ML estimates for possibly hypothetical materials

Calculations on the In0.0625Al0.125Ga0.8125N/AlxIn1−xAs (x = 0.75) heterojunction (substrate: ZnO(0001)) with ML-HSE06 with spin–orbit coupling (remark: this method failed a lab check) yield a barrier height for electrons going from In0.0625Al0.125Ga0.8125N to Al0.75In0.25As of 0.2 eV.
With ML-HSE06 with spin–orbit coupling, we obtain for Al0.125Ga0.875N/In0.25Al0.625Ga0.125N on Al0.1875Ga0.8125N(0001) (remark: this method failed a lab check) a barrier height for electrons going from Al0.125Ga0.875N to In0.25Al0.625Ga0.125N of -0.2 eV.
Calculations on the ZnxCd1−xSe (x = 0.3125)/Al0.5625Ga0.4375As0.4375Sb0.5625 heterojunction (substrate: InP(001)) with ML-HSE06 with spin–orbit coupling (remark: this method failed a lab check) yield a barrier height for electrons going from Zn0.3125Cd0.6875Se to Al0.5625Ga0.4375As0.4375Sb0.5625 of 1.0 eV.
With ML-HSE06 with spin–orbit coupling, we obtain for the In0.9375Al0.0625As0.875Sb0.125/gallium antimonide heterojunction (substrate: InAs(001)) (remark: this method failed a lab check) a barrier height for electrons going from In0.9375Al0.0625As0.875Sb0.125 to GaSb of 0.8 eV.
With ML-HSE06 with spin–orbit coupling, we obtain for the aluminum phosphide/InxAl1−xAs (x = 0.9375) heterojunction (substrate: InP(001)) (remark: this method failed a lab check) a barrier height for electrons going from AlP to In0.9375Al0.0625As of -0.3 eV.
Calculations on AlAs0.9375P0.0625/In0.125Al0.4375Ga0.4375P on GaAs(001) with ML-HSE06 with spin–orbit coupling (remark: this method failed a lab check) yield a barrier height for electrons going from AlAs0.9375P0.0625 to In0.125Al0.4375Ga0.4375P of -0.1 eV.
Calculations on the InxGa1−xP (x = 0.375)/ZnxMg1−xSe (x = 0.3125) heterojunction (substrate: ZnSe(001)) with ML-HSE06 with spin–orbit coupling (remark: this method failed a lab check) yield a barrier height for electrons going from In0.375Ga0.625P to Zn0.3125Mg0.6875Se of 0.1 eV.
With ML-HSE06 with spin–orbit coupling, we obtain for In0.8125Ga0.1875As0.5625P0.4375/In0.5625Al0.125Ga0.3125As on In0.035Al0.965As(001) (remark: this method failed a lab check) a barrier height for electrons going from In0.8125Ga0.1875As0.5625P0.4375 to In0.5625Al0.125Ga0.3125As of 0.0 eV.
With ML-HSE06 with spin–orbit coupling, we obtain for the Si1−xGex (x = 0.65625)/Ge1−xSnx (x = 0.0625) heterojunction (substrate: Si0.5Ge0.5(001)) (remark: this method failed a lab check) a barrier height for electrons going from Si0.34375Ge0.65625 to Ge0.9375Sn0.0625 of 0.1 eV.
Calculations on Al0.3125Ga0.6875As/Al0.3125Ga0.6875As0.8125P0.1875 on InP(110) with ML-HSE06 with spin–orbit coupling (remark: this method failed a lab check) yield a barrier height for electrons going from Al0.3125Ga0.6875As to Al0.3125Ga0.6875As0.8125P0.1875 of 0.1 eV.
With ML-HSE06 with spin–orbit coupling, we obtain for the ZnxCd1−xSe (x = 0.6875)/ZnSe1−xTex (x = 0.1875) heterojunction (substrate: In0.75Al0.25P(001)) (remark: this method failed a lab check) a barrier height for electrons going from Zn0.6875Cd0.3125Se to ZnSe0.8125Te0.1875 of 0.4 eV.
With ML-HSE06 with spin–orbit coupling, we obtain for the InAs1−xPx (x = 0.3125)/indium phosphide heterojunction (substrate: InAs0.4375P0.5625(110)) (remark: this method failed a lab check) a barrier height for electrons going from InAs0.6875P0.3125 to InP of 0.2 eV.
With ML-HSE06 with spin–orbit coupling, we obtain for the Si1−xGex (x = 0.03125)/In0.1875Al0.625Ga0.1875P heterojunction (substrate: InP(001)) (remark: this method failed a lab check) a barrier height for electrons going from Si0.96875Ge0.03125 to In0.1875Al0.625Ga0.1875P of 0.6 eV.
Calculations on the CdSe1−xTex (x = 0.0625)/AlxGa1−xSb (x = 0.25) heterojunction (substrate: GaSb(001)) with ML-HSE06 with spin–orbit coupling (remark: this method failed a lab check) yield a barrier height for electrons going from CdSe0.9375Te0.0625 to Al0.25Ga0.75Sb of 0.9 eV.
Calculations on the InxGa1−xAs (x = 0.875)/GaP1−xSbx (x = 0.375) heterojunction (substrate: InP(110)) with ML-HSE06 with spin–orbit coupling (remark: this method failed a lab check) yield a barrier height for electrons going from In0.875Ga0.125As to GaP0.625Sb0.375 of 0.6 eV.
With ML-HSE06 with spin–orbit coupling, we obtain for In0.5625Al0.125Ga0.3125P/In0.375Ga0.625As0.6875Sb0.3125 on GaAs(001) (remark: this method failed a lab check) a barrier height for electrons going from In0.5625Al0.125Ga0.3125P to In0.375Ga0.625As0.6875Sb0.3125 of -0.4 eV.
With ML-HSE06 with spin–orbit coupling, we obtain for the InAs1−xPx (x = 0.625)/HgxCd1−xSe (x = 0.6875) heterojunction (substrate: InP(001)) (remark: this method failed a lab check) a barrier height for electrons going from InAs0.375P0.625 to Hg0.6875Cd0.3125Se of -0.8 eV.
With ML-HSE06 with spin–orbit coupling, we obtain for the In0.625Al0.375As0.75P0.25/In0.1875Al0.5625Ga0.25As0.4375Sb0.5625 heterojunction (substrate: ZnTe(110)) (remark: this method failed a lab check) a barrier height for electrons going from In0.625Al0.375As0.75P0.25 to In0.1875Al0.5625Ga0.25As0.4375Sb0.5625 of 0.6 eV.
Calculations on AlAs0.3125P0.6875/In0.3125Ga0.6875P on GaP(110) with ML-HSE06 with spin–orbit coupling (remark: this method failed a lab check) yield a barrier height for electrons going from AlAs0.3125P0.6875 to In0.3125Ga0.6875P of 0.4 eV.
With ML-HSE06 with spin–orbit coupling, we obtain for the InxAl1−xP (x = 0.3125)/AlxGa1−xAs (x = 0.8125) heterojunction (substrate: GaAs(001)) (remark: this method failed a lab check) a barrier height for electrons going from In0.3125Al0.6875P to Al0.8125Ga0.1875As of 0.2 eV.
Calculations on the InxGa1−xAs (x = 0.25)/InxAl1−xAs (x = 0.5625) heterojunction (substrate: In0.1875Al0.8125As(001)) with ML-HSE06 with spin–orbit coupling (remark: this method failed a lab check) yield a barrier height for electrons going from In0.25Ga0.75As to In0.5625Al0.4375As of 0.3 eV.
With ML-HSE06 with spin–orbit coupling, we obtain for the Hg0.6875Cd0.3125S0.8125Se0.1875/CdxMg1−xSe (x = 0.8125) heterojunction (substrate: InP(001)) (remark: this method failed a lab check) a barrier height for electrons going from Hg0.6875Cd0.3125S0.8125Se0.1875 to Cd0.8125Mg0.1875Se of 0.9 eV.
Calculations on the AlxGa1−xN (x = 0.1875)/InxGa1−xN (x = 0.0625) heterojunction (substrate: AlN(0001)) with ML-HSE06 with spin–orbit coupling (remark: this method failed a lab check) yield a barrier height for electrons going from Al0.1875Ga0.8125N to In0.0625Ga0.9375N of -0.4 eV.
With ML-HSE06 with spin–orbit coupling, we obtain for the In0.9375Al0.0625As0.125P0.875/In0.6875Ga0.3125As0.6875P0.3125 heterojunction (substrate: InP(001)) (remark: this method failed a lab check) a barrier height for electrons going from In0.9375Al0.0625As0.125P0.875 to In0.6875Ga0.3125As0.6875P0.3125 of -0.3 eV.